Machine-learning estimates, not calculations

We ran ML-estimated DFT-HSE06 on the Si_Hf–P_Hf center in ferroelectric orthorhombic hafnium oxide (remark: shallow levels aren't counted) and found that its transition level below conduction band (-1/-3) is 1 eV. When the Pt_Si–Co_Si center in silicon is calculated with ML-predicted DFT-HSE06 (remark: shallow levels aren't counted), the transition level above valence band (+1/0) is 0.45 eV. When the Nb_Zr–Lu_Zr center in monoclinic zirconia in P21/c is calculated with surrogate DFT-HSE06 (remark: shallow levels aren't counted), the transition level below conduction band (+1/0) is 4.86 eV. When the Sb_Si–Mg_Si center in α-quartz silica is calculated with ML-predicted DFT-HSE06, the binding energy (positive if they attract) (between neutral defects) is 4.27 eV. When the Mn_i–C_Al center in alpha-alumina is calculated with ML-predicted DFT-HSE06 (remark: shallow levels aren't counted), the transition level above valence band (+4/+3) is 1.5 eV. We ran ML-DFT-HSE06 on the Bi_Si–Al_C center in 4H-silicon carbide and found that its binding energy (positive if they attract) (Al_C(-1) + Bi_Si(-1) → Al_C–Bi_Si(-2)) is -0.07 eV. We ran estimated DFT-HSE06 on the Sc_Ga–K_Ga center in gallium nitride and found that its binding energy (positive if they attract) (between neutral defects) is 0.18 eV. We ran surrogate DFT-HSE06 on the Ga_O–As_Zn center in zinc oxide (remark: shallow levels aren't counted) and found that its transition level above valence band (+1/0) is 1.91 eV.